Estimates, from a fitted model

For each compound: ML-estimated Debye temperature [K]; ML-estimated incompressibility [GPa]; ML-estimated thermal conductivity [W/(m K)]
Te0.2Zr2.8NbO8 is 510, 171, 2.6
Zn2Si is 410, 77, 9
CuRh2Se3.7Te0.3 is 190, 94, 1.7
Mn0.3Bi2Te6Ge2.7 is 170, 38.5, 0.75
Fe2CaSrBaGe3 is 250, 49.5, 1.4
Ca2YbNbS6 is 310, 66, 1.3
Ag0.63In0.37 is 190, 76, 68
Dy2TeO5 is 330, 101, 1.7